This document contains no calculations or measurements, only machine-learned estimates of what each named method would give. Some random noise has been added.

Going by ML-r2SCAN meta-GGA, the relaxed separation work (lower of the values for leaving the impurity on the film or on the substrate) for the Au(001)/AlF₃(01-12) (rhombohedral trifluoride type) stack with sulfur at a coverage of 0.88 ML between the layers (remark: not checked against measurements) should be 0.2 J/m².
The ML-r2SCAN+rVV10 result for the work of separation (relaxed, with the impurity staying on whichever surface gives the lower energy) of Bi(0001) in contact with In₂O₃(110) (bixbyite structure) across an interface containing sulfur impurities at 1.0e15 cm⁻² (remark: this method failed a lab check: a work of adhesion's change between two substrates) is 0.6 J/m².
Question: For Ce(111) on MoB(110) (α-MoB type) with 4.0e14 atoms/cm² of boron where the two meet (remark: this method has passed no lab check, and failed one on pairs that react), what is the relaxed film-substrate work of separation in ML-r2SCAN+rVV10? Answer: 3.83 J/m².
The ML-r2SCAN+rVV10 value of the relaxed adhesion energy (work per area to split the interface, minimized over which surface keeps the impurity) for an overlayer of Ag(001) on WSi₂(001) (molybdenum disilicide type) with an amount of oxygen equivalent to 0.91 ML at the buried interface (remark: this method has passed no lab check, and failed one on pairs that react) is 0.41 J/m².
If ML-r2SCAN+rVV10 is used for the Sb(0001)/Nb-ended NbB₂(0001) (aluminium diboride type) junction incorporating chromium at an areal density of 4.6 nm^-2 (remark: this method has passed no lab check, and failed one on pairs that react), the resulting interfacial work of separation is about 2.94 J/m².
In this work, the relaxed adhesion energy (work per area to split the interface, minimized over which surface keeps the impurity) for the Ta(110)/In₂O₃(110) (bixbyite structure) stack with 6.9e14 boron atoms per square centimetre between the layers (remark: this method failed a lab check: a work of adhesion's change between two substrates) at the ML-r2SCAN+rVV10 level is 2.8 J/m².
This section concerns Hf-ended SrHfO₃(101) (orthorhombic perovskite type) covered first with fluorine at an areal density of 10.5 nm^-2 and then with CuPd(110) (remark: this method failed a lab check: a work of adhesion's change between two substrates), whose work of separation in ML-r2SCAN+rVV10 is 1.6 J/m².
Based on ML-r2SCAN meta-GGA, the impurity-modified work of separation for CuAu(101) on Ta₂C(01-11) (anti-CdI2 type) with chlorine at 0.62 monolayer coverage between them (remark: not checked against measurements) is estimated at 0.42 J/m².
Entry for Zr-ended ZrB₂(0001) (aluminium diboride type) coated with Sb(0001), with 4.8 atoms/nm² of boron at the boundary (remark: not checked against measurements): ML-r2SCAN meta-GGA relaxed work of separation (impurity left on the energetically preferred surface) = about 1.6 J/m².
The relaxed separation work for a film of Cu(111) on MoB₂(10-14) (rhombohedral MoB₂ type) with magnesium impurities at 4.3e14 cm⁻² at the interface (remark: this method has passed no lab check, and failed one on pairs that react), according to ML-r2SCAN+rVV10, is 2.2 J/m².
For the Nb(110)/Ta-ended Ta₂B(001) (CuAl2 type) stack with an amount of boron equivalent to 1/3 ML between the layers (remark: this method has passed no lab check, and failed one on pairs that react), the interfacial work of separation expected from ML-r2SCAN+rVV10 is about 5.0 J/m².
With the ML-r2SCAN meta-GGA functional, the relaxed separation work for an overlayer of Cr(110) on Zr-ended Zr₂SnC(0001) (211 MAX type) with a sheet density of 1.2e15 chlorine atoms per cm² at the buried interface (remark: not checked against measurements) works out to about 0.7 J/m².
The value we adopt for the ML-r2SCAN meta-GGA impurity-modified work of separation of Ni(001) bonded to SrO-ended SrTiO₃(001) (cubic perovskite type) with chlorine at 0.62 monolayer coverage in between (remark: not checked against measurements) is about 0.5 J/m².
Checked the ML-r2SCAN meta-GGA relaxed separation work (lower of the values for leaving the impurity on the film or on the substrate) for the interface between Co(0001) and SiO₂(101) (α-cristobalite structure) containing silicon at a dose of 2.4e14 cm^-2 (remark: not checked against measurements) and got 0.1 J/m².
